Read every value below as a machine-learned estimate of what the stated method would give, not as a calculation or measurement. Some random noise has been added.

At the surrogate r2SCAN level, the dopant segregation energy (best interface site relative to the semiconductor interior, negative if the interface is preferred) for the LaSi/Ge(001) heterointerface hosting P on a host lattice site (remark: an idealized interface) is about -1.8 eV.
[surrogate r2SCAN] The interfacial segregation energy for substitutional Mg on the Si site at the interface that Si(001) forms with Rh (fcc) (remark: an idealized interface) is -2.71 eV.
The surrogate r2SCAN prediction for the segregation energy of Ti at an interstitial site placed at the ScGa2-on-Si(001) interface (remark: an idealized interface) is -1.2 eV.
The minimum segregation energy (interface minus semiconductor interior, at the most favourable site) for B occupying one Si site at the Si(001) face beneath a layer of RuZn3 (relaxed from COD 7007706) (remark: an idealized interface), according to surrogate r2SCAN, is about -1.3 eV.
Our surrogate r2SCAN estimate of the solute segregation energy (energy with the dopant at its preferred interface site less that with it in the semiconductor) for the Ru/SiGe(001) heterointerface hosting interstitial Nb (remark: an idealized interface) is -2.81 eV.
Our surrogate r2SCAN estimate of the segregation energy (minimum dopant energy over interface sites minus its energy within the semiconductor) for the Lu/Si(110) heterointerface hosting C substituting for Si (remark: an idealized interface) is about -0.9 eV.
Question: For the O_i defect where V3Ge meets SiGe(110) (remark: an idealized interface), what is the segregation energy in surrogate r2SCAN? Answer: about -1.41 eV.
